Surrogate-model predictions

1. hexagonal boron nitride, antimony–titanium complex (Sb_B–Ti_B): ML-estimated HSE06 (remark: shallow levels aren't counted) transition level above valence band (+2/+1) 1.73 eV
2. gallium nitride (GaN), lanthanum–chromium complex (La_Ga–Crᵢ): surrogate HSE06 (remark: shallow levels aren't counted) transition level above valence band (+3/+2) 0.61 eV
3. anatase (titanium dioxide), iron–hafnium complex (Fe_Ti–Hf_Ti): ML-estimated HSE06 (remark: shallow levels aren't counted) transition level above valence band (0/-1) 1.45 eV
4. orthorhombic hafnium oxide (HfO₂) (#29), zirconium–lithium complex (Zr_Hf–Liᵢ): ML-HSE06 (remark: shallow levels aren't counted) transition level above valence band (0/-1) 5.49 eV
5. tungstenite (tungsten disulfide) (#194), carbon–zinc complex (C_S–Zn_W): ML-estimated HSE06 (remark: shallow levels aren't counted) transition level above valence band (0/-1) 0.57 eV
6. 4H-silicon carbide, vanadium dopant on a silicon site paired with a vanadium dopant on a silicon site: surrogate HSE06 (remark: shallow levels aren't counted) transition level above valence band (+1/0) 0.93 eV
7. zinc blende SiGe (#216), sulfur–chromium complex (S_Ge–Crᵢ), alloy in an ordered configuration: estimated HSE06 (remark: shallow levels aren't counted) transition level above valence band (+1/0) 0.75 eV
8. 2H-tungsten diselenide, hafnium–nitrogen complex (Hf_W–N_Se): ML-HSE06 (remark: shallow levels aren't counted) transition level above valence band (-1/-2) 0.83 eV
9. 2H-molybdenum disulfide (#194), silicon–manganese complex (Si_Mo–Mnᵢ): estimated HSE06 (remark: shallow levels aren't counted) transition level above valence band (+1/0) 0.1 eV
10. zircon-type hafnium silicate, manganese–tellurium complex (Mn_Si–Te_O): ML-estimated HSE06 (remark: shallow levels aren't counted) transition level above valence band (+2/+1) 1.69 eV
11. monoclinic HZO (HfZrO₄) (#7), sulfur–cobalt complex (S_O–Coᵢ), alloy in an ordered configuration: ML-estimated HSE06 (remark: shallow levels aren't counted) transition level above valence band (+1/0) 4.21 eV
12. zinc selenide (ZnSe), molybdenum–phosphorus complex (Mo_Zn–P_Se): estimated HSE06 (remark: shallow levels aren't counted) transition level above valence band (0/-1) 1.82 eV
13. indium phosphide (InP), beryllium–hydrogen complex (Beᵢ–Hᵢ): estimated HSE06 (remark: shallow levels aren't counted) transition level above valence band (+3/+1) 0.16 eV
14. zinc-blende GaAs (F-43m), Zr on Ga's site next to interstitial vanadium (V, which isn't a vacancy): surrogate HSE06 (remark: shallow levels aren't counted) transition level above valence band (+2/+1) 0.81 eV
15. α-tin monoxide, silicon–lithium complex (Si_O–Liᵢ): ML-predicted HSE06 (remark: shallow levels aren't counted) transition level above valence band (+5/+1) 0.08 eV
16. monoclinic ZrO2 (P21/c), Hf on Zr's site next to interstitial Co: ML-HSE06 (remark: shallow levels aren't counted) transition level above valence band (+3/+2) 1.2 eV